ML-r²SCAN gives the monoclinic Sr$_{2}$SiO$_{4}$(101) surface [P2$_{1}$/c, no. 14] a valence band maximum below the vacuum level of 5.2 eV.

ML-r²SCAN gives the orthorhombic CaGd$_{2}$BeS$_{5}$(210) surface [Pna2$_{1}$, no. 33] a valence band maximum below the vacuum level of 5.7 eV.

ML-r²SCAN predicts that the rhombohedral CeSn$_{15}$S$_{32}$(02$\bar{2}$1) surface [R$\bar{3}$m, no. 166] has a valence band maximum below the vacuum level of 6.1 eV.

ML-r²SCAN gives the tetragonal NaLaZr$_{2}$O$_{6}$(001) surface [P4$_{1}$22, no. 91] a valence band maximum below the vacuum level of 5.3 eV.

ML-r²SCAN predicts that the α-GdB$_{3}$O$_{6}$(101) surface has a valence band maximum below the vacuum level of 7.0 eV.

ML-r2SCAN+rVV10 gives the monoclinic Zn$_{4}$InAlAs$_{2}$S$_{4}$(010) surface [Cm, no. 8] a valence band maximum below the vacuum level of 5.8 eV.

ML-r²SCAN predicts that the monoclinic LiCaAlF$_{6}$(10$\bar{1}$) surface [P2$_{1}$/c, no. 14] has a valence band maximum below the vacuum level of 8.9 eV.

ML-r²SCAN gives the hexagonal SrMnGeO$_{5}$(10$\bar{1}$0) surface [P6$_{3}$/mmc, no. 194] a valence band maximum below the vacuum level of 5.6 eV.

ML-r2SCAN+U predicts that the triclinic Bi$_{23}$AlGe$_{2}$O$_{40}$(101) surface [P1, no. 1] has a valence band maximum below the vacuum level of 5.4 eV.

ML-r²SCAN gives the monoclinic La$_{4}$Y$_{2}$O$_{9}$(101) surface [P2$_{1}$/c, no. 14] a valence band maximum below the vacuum level of 5.0 eV.

ML-r2SCAN+rVV10 predicts that the (10-12) surface of CaTe [P63/mmc] has a valence band maximum below the vacuum level of 4.6 eV.

ML-r²SCAN predicts that the (100) surface of P7NO16F8 [P21/c] has a valence band maximum below the vacuum level of 8.6 eV.

ML-r2SCAN+rVV10 predicts that the hexagonal Ba$_{2}$SeS(10$\bar{1}$0) surface [P6$_{3}$/mmc, no. 194] has a valence band maximum below the vacuum level of 4.4 eV.

ML-r2SCAN+rVV10 gives the cubic Li$_{2}$Se(110) surface [Fm$\bar{3}$m, no. 225] a valence band maximum below the vacuum level of 5.4 eV.

ML-r²SCAN predicts that the tetragonal CaMoO$_{4}$(001) surface [I4$_{1}$/a, no. 88] has a valence band maximum below the vacuum level of 7.8 eV.

ML-r²SCAN predicts that the (10-1) surface of HgZn5O6 [C2/m] has a valence band maximum below the vacuum level of 5.1 eV.

ML-r²SCAN gives the orthorhombic CdGa$_{2}$O$_{4}$(010) surface [Pccn, no. 56] a valence band maximum below the vacuum level of 6.1 eV.

ML-r²SCAN predicts that the (1-10) surface of Na2HfGe2O7 [P-1] has a valence band maximum below the vacuum level of 6.0 eV.

ML-r²SCAN predicts that the hexagonal CsMgBe$_{3}$F$_{9}$(10$\bar{1}$1) surface [P$\bar{6}$c2, no. 188] has a valence band maximum below the vacuum level of 8.4 eV.

ML-r²SCAN gives the cubic Li$_{2}$CdCl$_{4}$(100) surface [Fd$\bar{3}$m, no. 227] a valence band maximum below the vacuum level of 7.8 eV.

ML-r2SCAN+rVV10 predicts that the orthorhombic BaNiF$_{4}$(010) surface [Cmc2$_{1}$, no. 36] has a valence band maximum below the vacuum level of 6.8 eV.

ML-r²SCAN gives the monoclinic SbON(110) surface [C2/m, no. 12] a valence band maximum below the vacuum level of 5.7 eV.

ML-r²SCAN predicts that the monoclinic Na$_{2}$CuGaAl$_{2}$Ge$_{6}$N$_{12}$(010) surface [Pc, no. 7] has a valence band maximum below the vacuum level of 4.3 eV.

ML-r2SCAN+rVV10 predicts that the (10-10) surface of ScZn3As3 [P63mc] has a valence band maximum below the vacuum level of 4.7 eV.